Output of a DFT surrogate for real and hypothetical materials.

Calculations on orthorhombic potassium trivanadate (KV₃O₈) (Pnma, No. 62) with ML-r2SCAN+U yield a spacing of the two lowest conduction bands in the spin channel of the CBM of 0.01 eV.

With ML-r2SCAN+U, we obtain for trigonal Co₂TaAsO₆ (P3̄, No. 147) a spacing of the two lowest conduction bands in the spin channel of the CBM of 0.07 eV.

With ML-r²SCAN, we obtain for orthorhombic CuMg₁₄NiO₁₆ (Pmmm, No. 47) a spacing of the two lowest conduction bands in the spin channel of the CBM of 2.87 eV.

Calculations on trigonal K₂NiGeCl₆ (P31m, No. 157) with ML-r2SCAN+U+rVV10 yield a spacing of the two lowest conduction bands in the spin channel of the CBM of 0.14 eV.

With ML-r2SCAN+U, we obtain for trigonal K₄RbTaTlCrO₈ (P3, No. 143) a spacing of the two lowest conduction bands in the spin channel of the CBM of 0.81 eV.

With ML-r²SCAN, we obtain for orthorhombic Y₂Mn₂O₅ (Pnma, No. 62) a spacing of the two lowest conduction bands in the spin channel of the CBM of 0.71 eV.

Calculations on trigonal RbLiFe₂Ag₂Br₁₂ (P3̄, No. 147) with ML-r2SCAN+rVV10 yield a spacing of the two lowest conduction bands in the spin channel of the CBM of 0.10 eV.

With ML-r²SCAN, we obtain for tetragonal Mn₂HfS₄ (P4₁22, No. 91) a spacing of the two lowest conduction bands in the spin channel of the CBM of 0.36 eV.

Calculations on Sr2La3UZnPtO12 (R-3) with ML-r2SCAN+U yield a spacing of the two lowest conduction bands in the spin channel of the CBM of 0.03 eV.

Calculations on Sr3Cu3(AsO4)4 (P21/c) with ML-r²SCAN yield a spacing of the two lowest conduction bands in the spin channel of the CBM of 0.00 eV.

Calculations on Mg2FeAl3O8 (Imm2) with ML-r2SCAN+U yield a spacing of the two lowest conduction bands in the spin channel of the CBM of 0.03 eV.

Calculations on monoclinic CrSnMoO₆ (C2/c, No. 15) with ML-r2SCAN+U yield a spacing of the two lowest conduction bands in the spin channel of the CBM of 0.08 eV.

With ML-r2SCAN+rVV10, we obtain for trigonal Zn₄MnS₅ (P3m1, No. 156) a spacing of the two lowest conduction bands in the spin channel of the CBM of 0.02 eV.

Calculations on Rb2RuBr5F (I4mm) with ML-r2SCAN+rVV10 yield a spacing of the two lowest conduction bands in the spin channel of the CBM of 0.00 eV.

Calculations on monoclinic Sr₄ReAg₂PdCl₈F₈ (P2₁/c, No. 14) with ML-r²SCAN yield a spacing of the two lowest conduction bands in the spin channel of the CBM of 0.01 eV.

Calculations on monoclinic Cs₂KMn(SiS)₆ (P2₁/c, No. 14) with ML-r²SCAN yield a spacing of the two lowest conduction bands in the spin channel of the CBM of 0.00 eV.

With ML-r2SCAN+U, we obtain for tetragonal Fe₂HfBr₈ (I4̄2m, No. 121) a spacing of the two lowest conduction bands in the spin channel of the CBM of 0.02 eV.

With ML-r2SCAN+U+rVV10, we obtain for orthorhombic Fe₃Sb₂O₄Cl₄ (Cmce, No. 64) a spacing of the two lowest conduction bands in the spin channel of the CBM of 0.02 eV.

With ML-r2SCAN+U, we obtain for orthorhombic potassium vanadyl phosphate (KVO(PO₄)) (P2₁2₁2₁, No. 19) a spacing of the two lowest conduction bands in the spin channel of the CBM of 0.00 eV.

Calculations on CsU(PO4)2 (C2/m) with ML-r2SCAN+U yield a spacing of the two lowest conduction bands in the spin channel of the CBM of 0.05 eV.

With ML-r2SCAN+U, we obtain for monoclinic CaMg₇Ni₂O₁₀ (C2/m, No. 12) a spacing of the two lowest conduction bands in the spin channel of the CBM of 0.04 eV.

Calculations on trigonal PtPaCrO₆ (P312, No. 149) with ML-r²SCAN yield a spacing of the two lowest conduction bands in the spin channel of the CBM of 0.05 eV.

With ML-r²SCAN, we obtain for monoclinic NaGdAs₄O₁₂ (C2, No. 5) a spacing of the two lowest conduction bands in the spin channel of the CBM of 0.95 eV.

With ML-r2SCAN+U+rVV10, we obtain for monoclinic PbMn₂O₆ (C2/m, No. 12) a spacing of the two lowest conduction bands in the spin channel of the CBM of 0.73 eV.

Calculations on orthorhombic Ba₄Gd₂Zn₃S₁₀ (Cmc2₁, No. 36) with ML-r2SCAN+rVV10 yield a spacing of the two lowest conduction bands in the spin channel of the CBM of 0.18 eV.

With ML-r2SCAN+U, we obtain for monoclinic Cs₃TlFeMo₃F₂₂ (Pm, No. 6) a spacing of the two lowest conduction bands in the spin channel of the CBM of 0.01 eV.

With ML-r²SCAN, we obtain for monoclinic LaIrF₇ (P2₁/c, No. 14) a spacing of the two lowest conduction bands in the spin channel of the CBM of 0.00 eV.

With ML-r2SCAN+rVV10, we obtain for tetragonal K₂ReBr₄F₂ (I4/mmm, No. 139) a spacing of the two lowest conduction bands in the spin channel of the CBM of 0.08 eV.

Calculations on orthorhombic CaPuO₃ (Pnma, No. 62) with ML-r²SCAN yield a spacing of the two lowest conduction bands in the spin channel of the CBM of 0.02 eV.

With ML-r2SCAN+U, we obtain for monoclinic Na₂NiCoF₆ (P2₁/c, No. 14) a spacing of the two lowest conduction bands in the spin channel of the CBM of 0.01 eV.

Calculations on Ni2NbMn3(PO4)6 (P1) with ML-r2SCAN+U yield a spacing of the two lowest conduction bands in the spin channel of the CBM of 0.30 eV.

With ML-r2SCAN+U, we obtain for Cs2AgFeF6 (Fm-3m) a spacing of the two lowest conduction bands in the spin channel of the CBM of 0.01 eV.